Machine-learning estimates, not calculations

estimated HSE06 run on hafnium oxide (HfO2) [Pca21, No. 29], fluorine-on-oxygen substitution adjacent to an iodine-on-oxygen substitution finished: binding energy (positive if they attract) (F_O(+1) + I_O(+1) → F_O–I_O(+2)) = 0.14 eV
surrogate HSE06 run on ordered Hf0.5Zr0.5O2 [Pc, No. 7], germanium-on-zirconium substitution adjacent to a copper interstitial, ordered mixed crystal finished: binding energy (positive if they attract) (Fermi level at the conduction band's bottom) = -0.48 eV
ML-estimated HSE06 run on zinc-blende SiGe [F-43m], Au on Ge's site next to interstitial H, an ordered alloy finished: binding energy (positive if they attract) (Au_Ge(0) + H_i(-1) → Au_Ge–H_i(-1)) = 1.07 eV
ML-HSE06 run on cubic zinc selenide, magnesium-on-zinc substitution adjacent to an oxygen-on-selenium substitution finished: binding energy (positive if they attract) (Fermi level at the conduction band's bottom) = 0.46 eV
estimated HSE06 run on diamond cubic Si [Fd-3m], interstitial Cr next to interstitial F finished: binding energy (positive if they attract) (Fermi level at the conduction band's bottom) = 1.05 eV
surrogate HSE06 run on alpha-quartz silica, vacancy on the oxygen sublattice adjacent to a potassium interstitial finished: binding energy (positive if they attract) (between neutral defects) = 1.57 eV
estimated HSE06 run on monoclinic zirconia, yttrium-on-zirconium substitution adjacent to a zinc-on-zirconium substitution finished: binding energy (positive if they attract) (Y_Zr(0) + Zn_Zr(+1) → Y_Zr–Zn_Zr(+1)) = 1 eV
ML-predicted HSE06 run on beta-silicon nitride, boron-on-silicon substitution adjacent to a sodium-on-silicon substitution finished: binding energy (positive if they attract) (B_Si(-1) + Na_Si(-2) → B_Si–Na_Si(-3)) = -0.19 eV
estimated HSE06 run on ceria (CeO2) [Fm-3m, No. 225], arsenic-on-oxygen substitution adjacent to a selenium-on-oxygen substitution finished: binding energy (positive if they attract) (between neutral defects) = 0.72 eV
ML-estimated HSE06 run on beta-Ga2O3 [C2/m], Mo on Ga's site next to Mo on Ga's site finished: binding energy (positive if they attract) (Mo_Ga(+1) + Mo_Ga(+2) → Mo_Ga–Mo_Ga(+3)) = -0.65 eV
ML-HSE06 run on sinoite (disilicon dinitride oxide), silicon on the nitrogen site adjacent to a tungsten-on-silicon substitution finished: binding energy (positive if they attract) (Si_N(0) + W_Si(+1) → Si_N–W_Si(+1)) = 2.55 eV
ML-predicted HSE06 run on wurtzite GaN [P63mc], Be on Ga's site next to interstitial N finished: binding energy (positive if they attract) (between neutral defects) = 3.18 eV
estimated HSE06 run on ZB gallium arsenide, copper-on-gallium substitution adjacent to an yttrium-on-gallium substitution finished: binding energy (positive if they attract) (Cu_Ga(-2) + Y_Ga(0) → Cu_Ga–Y_Ga(-2)) = 0.08 eV
surrogate HSE06 run on w-aluminum nitride, manganese-on-aluminum substitution adjacent to a sodium-on-aluminum substitution finished: binding energy (positive if they attract) (Mn_Al(+2) + Na_Al(0) → Mn_Al–Na_Al(+2)) = 0.62 eV
surrogate HSE06 run on bixbyite scandium oxide, aluminum-on-scandium substitution adjacent to a phosphorus-on-oxygen substitution finished: binding energy (positive if they attract) (between neutral defects) = 0.92 eV
estimated HSE06 run on 2H-molybdenum disulfide [P63/mmc, No. 194], calcium-on-molybdenum substitution adjacent to a vanadium interstitial finished: binding energy (positive if they attract) (between neutral defects) = 3.33 eV
ML-HSE06 run on carbon (C) [Fd-3m, No. 227], substitutional nitrogen impurity adjacent to a substitutional oxygen impurity finished: binding energy (positive if they attract) (Fermi level at the conduction band's bottom) = 3.59 eV
ML-estimated HSE06 run on wurtzite zinc oxide [P63mc, No. 186], silver-on-zinc substitution adjacent to a lutetium-on-zinc substitution finished: binding energy (positive if they attract) (Ag_Zn(-1) + Lu_Zn(+1) → Ag_Zn–Lu_Zn(0)) = 0.55 eV
ML-HSE06 run on HfSiO4 [I41/amd], Sc on Si's site next to Y on Hf's site finished: binding energy (positive if they attract) (between neutral defects) = 0.57 eV
estimated HSE06 run on rhombohedral lanthanum aluminate [R-3c, No. 167], antimony-on-lanthanum substitution adjacent to a fluorine interstitial finished: binding energy (positive if they attract) (between neutral defects) = 2.57 eV
ML-HSE06 run on magnesium oxide (MgO) [Fm-3m, No. 225], arsenic-on-magnesium substitution adjacent to a boron-on-magnesium substitution finished: binding energy (positive if they attract) (As_Mg(-1) + B_Mg(0) → As_Mg–B_Mg(-1)) = 2.32 eV
ML-predicted HSE06 run on α-alumina, arsenic-on-aluminum substitution adjacent to a vacancy on the oxygen sublattice finished: binding energy (positive if they attract) (As_Al(0) + v_O(0) → As_Al–v_O(0)) = 1.84 eV
ML-HSE06 run on 4H-SiC [P63mc], Hf on C's site next to Si on C's site finished: binding energy (positive if they attract) (Fermi level at the valence band's top) = 0.56 eV
surrogate HSE06 run on zinc-blende gallium phosphide [F-43m, No. 216], oxygen-on-phosphorus substitution adjacent to a beryllium interstitial finished: binding energy (positive if they attract) (O_P(-1) + Be_i(0) → O_P–Be_i(-1)) = 1.05 eV
ML-estimated HSE06 run on zinc-blende indium phosphide, boron-on-indium substitution adjacent to an iron-on-indium substitution finished: binding energy (positive if they attract) (between neutral defects) = -0.02 eV
surrogate HSE06 run on hexagonal boron nitride, molybdenum-on-boron substitution adjacent to a hydrogen interstitial finished: binding energy (positive if they attract) (Mo_B(0) + H_i(+1) → Mo_B–H_i(+1)) = 2.75 eV
estimated HSE06 run on A-lanthanum oxide, lutetium-on-lanthanum substitution adjacent to a zirconium-on-lanthanum substitution finished: binding energy (positive if they attract) (Fermi level at mid-gap) = 0.21 eV
ML-HSE06 run on diamond-cubic Ge [Fd-3m], Zn on Ge's site next to a vacancy of Ge finished: binding energy (positive if they attract) (Fermi level at the conduction band's bottom) = -0.1 eV
ML-predicted HSE06 run on alpha-quartz GeO2 [P3121], Nb on Ge's site next to interstitial Li finished: binding energy (positive if they attract) (Nb_Ge(0) + Li_i(0) → Nb_Ge–Li_i(0)) = 1.41 eV
ML-estimated HSE06 run on zinc-blende ZnS [F-43m], P on S's site next to a vacancy of Zn finished: binding energy (positive if they attract) (P_S(+1) + v_Zn(+1) → P_S–v_Zn(+2)) = 2.37 eV
surrogate HSE06 run on tetragonal tin monoxide, silver-on-tin substitution adjacent to an aluminum-on-tin substitution finished: binding energy (positive if they attract) (between neutral defects) = 0.51 eV
ML-estimated HSE06 run on cubic yttrium oxide, tungsten-on-yttrium substitution adjacent to a vacancy on the yttrium sublattice finished: binding energy (positive if they attract) (W_Y(+3) + v_Y(-3) → W_Y–v_Y(0)) = 3.05 eV